compound; symmetry; case; method; remark; result
Li3FeB2S6; Pm; N substitutional on S, at the allowed chemical potentials that minimize its formation energy; ML-r2SCAN with HSE06 band edges; further charges may be stable; formation energy with Fermi level in mid gap 2.82 eV
titanium osmium oxide Ti4Os6O19; I23; (111) facet; ML-r²SCAN; -; surface energy 1.31 J/m²
magnesium tungsten oxide Mg3WO6; R-3; H interstitial, at the allowed chemical potentials that minimize its formation energy; ML-r2SCAN with HSE06 band edges; further charges may be stable; formation energy with Fermi level in mid gap 0.02 eV
ZrCu5/AlGaN2 (000-1) Schottky contact; -; -; ML-r²SCAN; -; interface energy 0.67 J/m²
HfW2/diamond (111) Schottky contact; -; -; ML-r²SCAN; -; interface energy 3.25 J/m²
glassy SiTaYScOx (Si:Ta:Y:Sc = 74:12:8:6); -; -; ML-r²SCAN; a learned potential made the glass; formation energy -3.01 eV/atom
K2NaInF6; Fm-3m; -; ML-r²SCAN; -; electronic permittivity 1.99
a-Hf0.6Al0.4O1.8 on an InGaP2 substrate; -; -; ML-r2SCAN with hybrid band edges; "a learned potential made the glass; this method failed a lab check"; electron barrier 2.24 eV